| compound | symmetry | theory | plasma energy [eV] |
|---|---|---|---|
| Ga2TlY | Pnma, no. 62 | ML-DFT-r2SCAN | 2.9 |
| CuPd2CoSr | P4/mmm, no. 123 | ML-DFT-r2SCAN | 3.3 |
| Pt4Fe | R-3m, no. 166 | ML-DFT-r2SCAN | 6.8 |
| Mg4Zn2Ti3 | C2/m, no. 12 | ML-DFT-r2SCAN | 2.5 |
| PdAu2 | Pnma, no. 62 | ML-DFT-r2SCAN | 6.1 |
| In3Ge | Imm2, no. 44 | ML-DFT-r2SCAN | 8.1 |
| Zn2Ag9Co | P4/mmm, no. 123 | ML-DFT-r2SCAN | 5.7 |
| NiBaPN | P4/nmm, no. 129 | ML-DFT-r2SCAN | 3.2 |
| Lu3Bi2La6Se | C2/m, no. 12 | ML-r²SCAN+rVV10 | 1.9 |
| Rh2Ir3In4La3 | R-3m, no. 166 | ML-DFT-r2SCAN | 3.1 |
| IrMg4Sr | P-62m, no. 189 | ML-DFT-r2SCAN | 3.9 |
| IrYSr | P21/m, no. 11 | ML-DFT-r2SCAN | 2.4 |
| Ca4Cu3Si4Au3 | P63/mmc | ML-DFT-r2SCAN | 4.0 |
| Pt16S3 | R-3m, no. 166 | ML-r²SCAN+rVV10 | 3.5 |
| SnCoSc2 | P21/m, no. 11 | ML-DFT-r2SCAN | 2.0 |
| PdV2C | R3m, no. 160 | ML-DFT-r2SCAN | 4.2 |